According to ML-r2SCAN, Mg7Al2ZnAg4Au2 (space group Cm) has a longitudinal sound speed of 4.26 km/s.

According to ML-PBEsol, BaPdZn2 (space group Cmcm, orthorhombic) has a Young's modulus of 52 GPa.

At the ML-r2SCAN level, ScW2N5 (space group P21/c, monoclinic) (at 300 K) shows a heat capacity weighted anharmonic linewidth percent of frequency of 1.50.

According to ML-r2SCAN, Y4CrTe3 (space group Cmmm, orthorhombic) has a width of hyperbolic range of 0.000 eV.

At the ML-r2SCAN level, Gd2WN2 (space group I4/mmm, tetragonal) shows a volume of 15.7 Å³ per atom.

At the ML-DD-r²SCANH with spin-orbit coupling level, Bi2Sn4O11 (space group P-1, triclinic) shows an excess of the least direct gap over the band gap by DD-r2SCANH of 0.074 eV.

According to ML-r²SCAN+rVV10, W(110) on CaCO3(10−14) (calcite structure) has a spacing of 2.23 Å.

At the ML-HSE06 level, BaCa2As2 (space group P-3m1, trigonal) shows a reflectance below the gap of 0.187.